Learned estimates of DFT results for real and hypothetical materials (not simulated directly)

| Formula | Space group | Case | Functional | Remark | Charge-state transition level (0/1-) under the CBM [eV] |
|---|---|---|---|---|---|
| α-BaHf(PO₄)₂ | - | Sr replacing Hf (Sr(Hf)) | ML-r²SCAN with HSE06 band edges | further charges may be stable | 5.54 |
| Y5AlN6 | C2/m | interstitial N | ML-HSE06 | further charges may be stable | 0.41 |
| monoclinic NpCuTeS | P2₁/c | Bi replacing S (Bi(S)) | ML-HSE06 | further charges may be stable | 0.80 |
| CuOCN | P63mc | interstitial O | ML-HSE06 | further charges may be stable | 2.04 |
| Li2MgBr4 | Cmmm | La on Li's site | ML-HSE06 | further charges may be stable | 0.28 |
| orthorhombic Na₂CdGeSeS₃ | P2₁2₁2₁ | Na vacancy defect (Vac(Na)) | ML-HSE06 | further charges may be stable | 2.37 |
| YMg2Al2PN6 | C2 | C on N's site | ML-r²SCAN with HSE06 band edges | further charges may be stable | 2.69 |
| Ag2SnTe2Se | Cmc21 | Sb on Te's site | ML-HSE06 | further charges may be stable | 0.30 |